| Formula | Symmetry | Method | dip reflectance [%] |
|---|---|---|---|
| CuGaLa | C2/m, No. 12 | ML-r2SCAN meta-GGA | 49.7 |
| BNPdSr | P4/nmm, No. 129 | ML-r2SCAN meta-GGA | 27.7 |
| In8MgZr2 | P-31m, No. 162 | ML-r2SCAN meta-GGA | 60.6 |
| FeNbSc2 | P4/mmm, No. 123 | ML-r2SCAN meta-GGA | 49.4 |
| Au7Mo3Si6Zn3 | Immm, No. 71 | ML-r2SCAN meta-GGA | 47.8 |
| BaIn10RhSr3Zr | F-43m, No. 216 | ML-r2SCAN meta-GGA | 54.5 |
| AsTb4Te5 | C2/m, No. 12 | ML-r²SCAN+rVV10 | 29.3 |
| Nb4NiRh4 | P4mm | ML-r2SCAN meta-GGA | 57.1 |